Values estimated by a neural network for known or invented materials

Calculations on OsO2 on Si(001) with ML-r2SCAN with HSE06 band edges (remark: this method failed a lab check) yield an electron barrier of 0.49 eV.
Calculations on CrB on InGaAs2(001) with ML-r2SCAN with HSE06 band edges (remark: this method failed a lab check) yield an electron barrier of -0.08 eV.
With ML-r2SCAN with HSE06 band edges, we obtain for TaPt2/GaN (0001) (remark: this method failed a lab check) an electron barrier of 0.75 eV.
With ML-r2SCAN with HSE06 band edges, we obtain for Nb3Au/InP (001) (remark: this method failed a lab check) an electron barrier of 0.35 eV.
Calculations on ZrVSi on ZnO(10-10) with ML-r2SCAN with HSE06 band edges (remark: this method failed a lab check) yield an electron barrier of -0.20 eV.
With ML-r2SCAN with HSE06 band edges, we obtain for Zr2Rh/3C-SiC (001) (remark: this method failed a lab check) an electron barrier of 0.42 eV.
Calculations on YAs/ZnO (0001) with ML-r2SCAN with HSE06 band edges (remark: this method failed a lab check) yield an electron barrier of -0.61 eV.
Calculations on RhPb/O-terminated diamond (001) with ML-r2SCAN with HSE06 band edges (remark: this method failed a lab check) yield an electron barrier of 2.99 eV.
Calculations on CoIn2/GaN (0001) with ML-r2SCAN with HSE06 band edges (remark: this method failed a lab check) yield an electron barrier of 0.61 eV.
Calculations on Sc3In/InGaAs2 (001) with ML-r2SCAN with HSE06 band edges (remark: this method failed a lab check) yield an electron barrier of -0.34 eV.
With ML-r2SCAN with HSE06 band edges, we obtain for AuCu3/SiGe (110) (remark: this method failed a lab check) an electron barrier of 0.73 eV.
Calculations on VIr/Ga2AsSb (001) with ML-r2SCAN with HSE06 band edges (remark: this method failed a lab check) yield an electron barrier of 0.15 eV.
Calculations on MnNi3 on 4H-SiC(000-1) with ML-r2SCAN with HSE06 band edges (remark: this method failed a lab check) yield an electron barrier of 1.21 eV.
With ML-r2SCAN with HSE06 band edges, we obtain for PtGa2/AlN (0001) (remark: this method failed a lab check) an electron barrier of 2.83 eV.
With ML-r2SCAN with HSE06 band edges, we obtain for ZrVSi/Si (111) (remark: this method failed a lab check) an electron barrier of 0.35 eV.
Calculations on GdSi2/F-terminated diamond (111) with ML-r2SCAN with HSE06 band edges (remark: this method failed a lab check; 4f levels left out) yield an electron barrier of 0.54 eV.